We used a machine-learned model to estimate what the named method would give for every value below; these are not calculations or measurements. Some random noise has been added.

For a film of Ga(010) on TiSi(001) (FeB structure) with C at a coverage of 1.44 ML at the interface (remark: this method has passed no lab check, and failed one on pairs that react), the relaxed work of separation expected from estimated r2SCAN+rVV10 is about 1.6 J/m2.
Checked the estimated r2SCAN interfacial work of separation for MgF2(110) (rutile structure) covered first with P impurities at 6.7e14 cm⁻² and then with Cu(111) (remark: not checked against measurements) and got 0.3 J/m2.
The estimated r2SCAN prediction for the relaxed work of separation of LaPO4(010) (monazite structure) covered first with 11.6 atoms/nm² of Cl and then with Sb(0001) (remark: not checked against measurements) is 0.1 J/m2.
The estimated r2SCAN+rVV10 data give the relaxed film-substrate work of separation for an interface holding 7.5e14 atoms/cm² of Cl between Ag(111) and baddeleyite-type ZrO2(-111) (remark: this method failed a lab check: a work of adhesion's change between two substrates) as about 0.60 J/m².
In the estimated r2SCAN+rVV10 description of Pd2Si(10-11) (Fe2P structure) coated with Mo(110), with H at an areal density of 10.6 nm^-2 at the boundary (remark: this method has passed no lab check, and failed one on pairs that react), the relaxed adhesion energy (work per area to split the interface, minimized over which surface keeps the impurity) is 1.8 J/m2.
Note on the Sn(100)/SrO(110) (rock salt structure) interface with O at a dose of 1.3e15 cm^-2 (remark: not checked against measurements): relaxed work of separation (cost per unit area of detaching the film, with the impurity on the more favourable face) with estimated r2SCAN is 0.73 J/m2.
When the Na(110)/litharge-type SnO(001) boundary decorated with Cl at 10.4 atoms per nm² (remark: not checked against measurements) is treated with estimated r2SCAN, the work of separation (relaxed, with the impurity staying on whichever surface gives the lower energy) is about 0.52 J/m2.
If you need the work of separation (relaxed separated slabs minus the joined interface, per unit area, with the impurity on its preferred side) for the interface between Ru(0001) and PbO(001) (litharge structure) containing 8.4 atoms of Si per square nanometre (remark: this method failed a lab check: a work of adhesion's change between two substrates), estimated r2SCAN+rVV10 gives 0.7 J/m².
If estimated r2SCAN+rVV10 is used for an overlayer of TiAl(101) on CaZrO3(001) (orthorhombic perovskite structure) with a sheet density of 2.2e14 F atoms per cm² at the buried interface (remark: this method failed a lab check: a work of adhesion's change between two substrates), the resulting relaxed work of separation is 1.75 J/m2.
In this work, the relaxed interfacial work of separation for Pt(111)/rutile-type SnO2(101) with 3/4 ML of O between film and substrate (remark: this method failed a lab check: a work of adhesion's change between two substrates) at the estimated r2SCAN+rVV10 level is 0.5 J/m2.
